Estimates, from a fitted model

Columns: ML-estimated modulus of compression [GPa]; ML-estimated formation enthalpy [eV/atom]; ML-estimated isotropic shear modulus [GPa]; ML-estimated highest zone-center phonon frequency [wavenumbers]
Y₀.₉₇Gd₀.₀₃H₂ 80, -0.77, 55, 1100
Sr₂LiSi₂O₇ 90, -3.25, 46, 1000
LuHO₂ 110, -2.87, 55, 2400
Al2KBaF9 49, -3.90, 29, 680
Co₄I₂O₉ 71, -1.01, 33, 770
gadolinium monoxide (GdO) 150, -3.13, 80, 290
Mg3V6P4O28 74, -2.55, 48, 1200
LiSc₀.₂Co₁.₈O₄ 140, -1.65, 63, 690
Be₂Ge₃S₈ 31, -0.67, 22, 590
ErPdAs 120, -1.24, 50, 200
Pb0.93Ge0.07Se 51, -0.48, 26, 51
Nb4AlV6Si 190, -0.29, 80, 420
Y₀.₃Re₀.₇RuCoFe 220, -0.08, 90, 300
Cr₁₀GeZn₃O₂₀ 210, -2.28, 80, 730
K₂Zn(CO₃)₂ 50, -1.88, 25, 1400
Ba₃Mo₀.₉₇W₀.₀₃NbO₈.₅ 70, -2.95, 39, 920
SrLaO₂I 50, -3.15, 27, 510
Ga₂FeSO₆ 69, -1.78, 32, 1100
LiSrAlN2 110, -1.14, 75, 720
HoTaMo (Im-3m) 120, -0.05, 43, 220
Rb3Tl4Pt2Cl15 16, -1.23, 7.0, 320
P₃C₂ 17, 0.46, 11, 1400
LiP₃ 32, -0.35, 20, 550
GdO₂ 160, -3.28, 65, 740
PrAs₆Ge₆ 60, -0.27, 37, 260
Yb₆KH₁₂Au₈ 66, -0.51, 27, 1100
SrZr4 56, 0.02, 25, 200
CoHS₂ 64, -0.41, 35, 1500
Cu4Ta2O9 (P-3c1) 120, -1.85, 54, 830
Sr₂ReFeN₆ 110, -0.55, 44, 1100
Re₀.₉₉W₀.₀₁B₂ 360, -0.45, 280, 790
MoSe₀.₁₉S₁.₈₁ 57, -0.96, 41, 470